Rough figures, taken from calculations and perturbed at random

Task: estimate the approximate hybrid DFT (HSE06) result for a sulfur–magnesium defect pair (S_O–Mg_Ga) in beta-Ga2O3.
Answer: binding energy of the complex for (Mg_Ga–S_O)′ formed from Mg_Ga′ + S_O^× (> 0 is attractive) 0.39 eV

Task: estimate the approximate hybrid DFT (HSE06) result for a strontium–sulfur defect pair (Sr_Hf–S_O) in monoclinic HfO2 (space group P21/c).
Answer: (0/2-) level relative to the valence band maximum 3.18 eV

Q: What does approximate hybrid DFT (HSE06) give for a magnesium–hafnium defect pair (Mg_Al–Hf_Al) in wurtzite AlN (space group P63mc)?
A: The binding energy of the complex for Fermi level in the middle of the gap (> 0 is attractive) is 0.79 eV.

Task: estimate the approximate hybrid DFT (HSE06) result for an oxygen–aluminum divacancy (V_O–V_Al) in θ-Al2O3 (space group C2/m).
Answer: binding energy of the complex for (V_Al–V_O)^• formed from V_Al′ + V_O^•• (> 0 is attractive) 2.89 eV

Task: estimate the approximate DFT (r2SCAN) result for F migration by the interstitial mechanism in SiC (space group P63mc) (4H, charge +1).
Answer: Em in the (0 0 1) plane 1.8 eV